Rough figures, taken from calculations and perturbed at random

cubic AlAs, 1NN complex of an interstitial H atom with a vacancy left by a missing As atom by approximate HSE06 → binding energy (positive if they attract) (v_As(-1) + H_i(-1) → v_As–H_i(-2)) 0.58 eV
diamond, nearest-neighbor pair of Sn on the C site and an As atom occupying a C site by approximate HSE06 (remark: As_C–Sn_C(+1) may not be converged) → pair binding energy (As_C(+1) + Sn_C(0) → As_C–Sn_C(+1)) -2.76 eV